Machine-learning estimates, not calculations

When vacancy-mediated nitrogen diffusion in ZnS [F-43m] (zinc-blende, on S's site, paired with a vacancy of S, charge +3) is calculated with ML-r2SCAN, the long-range migration barrier is 1.72 eV.
We ran ML-HSE06 on the interstitial Co atom in the +1 charge state in monoclinic ZrO2 and found that its long-range migration barrier is 2.81 eV.
We ran ML-r2SCAN on N_Si bound to a nearest-neighbour Si vacancy in fluorite-type NiSi2 and found that its migration barrier is 1.84 eV.
We ran surrogate HSE06 on the Ba_Hf–V_Hf complex in the -6 charge state in monoclinic HfO2 and found that its migration energy is 3.04 eV.
We ran estimated r2SCAN on Te migration by the interstitial mechanism in BAs [F-43m] (zinc-blende, charge +2) and found that its long-range migration barrier is 2.24 eV.
We ran estimated r2SCAN on diffusing Co interstitials in the +2 charge state in SiC [F-43m] (3C) and found that its migration barrier is 2.44 eV.
We ran surrogate r2SCAN on Ru in interstitial configuration [0] in CdTe (zinc-blende) and found that its migration barrier is 0.8 eV.
When Ga migration by the interstitial mechanism in CaF2 [Fm-3m] (fluorite-type, charge +1) is calculated with ML-r2SCAN, the migration energy is 1.25 eV.
When phosphorus migration by the interstitial mechanism in ZnTe [F-43m] (zinc-blende, charge -1) is calculated with estimated r2SCAN, the diffusion barrier is 0.62 eV.
When N_int^+3 in Cu2O (cuprite) is calculated with estimated r2SCAN, the energy barrier for diffusion (excluding formation) is 0.85 eV.
We ran ML-r2SCAN on Mn in interstitial configuration in charge state +1 in orthorhombic Si2N2O and found that its migration enthalpy is 0.35 eV.
We ran surrogate r2SCAN on mobile interstitial Se with charge -2 in Al2O3 [C2/m] (θ-phase) and found that its migration enthalpy is 1.42 eV.
When vacancy-assisted Sb on Sc sites (with V_Sc) [-3] in Sc2O3 [Ia-3] (bixbyite) is calculated with estimated r2SCAN, the diffusion barrier is 2.65 eV.
When the interstitial Zr atom in charge state +2 in SnO (tetragonal) is calculated with ML-predicted r2SCAN, the migration barrier is 1.06 eV.
When mobile interstitial B [+1] in bixbyite Y2O3 is calculated with ML-predicted r2SCAN, the activation energy for migration is 1.68 eV.
We ran ML-predicted r2SCAN on the -1 state of interstitial Sb in GeO2 (α-quartz) and found that its rate-limiting migration barrier is 1.12 eV.
When Se migration by the interstitial mechanism in BN [P63/mmc] (hexagonal, charge +2) is calculated with estimated r2SCAN, the kinetic barrier to long-range diffusion is 0.38 eV.
When interstitially diffusing Ru with charge +3 in InGaAs2 (ordered zinc-blende) is calculated with estimated HSE06, the hopping barrier for long-range diffusion is 1.19 eV.
We ran ML-estimated r2SCAN on interstitial Pt diffusion in YF3 [Pnma] (orthorhombic, charge +1) and found that its rate-limiting migration barrier is 1.48 eV.
We ran ML-r2SCAN on Cd on In moving with a neighbouring V_In with charge -4 in In2O3 (bixbyite) and found that its migration enthalpy is 2.12 eV.
When Sc_Be + V_Be complex with charge -1 in BeO (wurtzite) is calculated with ML-estimated r2SCAN, the migration enthalpy is 2.28 eV.
We ran ML-estimated HSE06 on interstitial Li diffusion in WS2 [P63/mmc] (bulk 2H, charge +1) and found that its diffusion barrier is 0.54 eV.
When interstitial Hf with charge +2 in Ga2O3 (β-phase) is calculated with ML-predicted r2SCAN, the rate-limiting migration barrier is 1.88 eV.
We ran ML-predicted r2SCAN on the interstitial Sn atom carrying total charge +1 in β-Si3N4 and found that its migration enthalpy is 0.16 eV.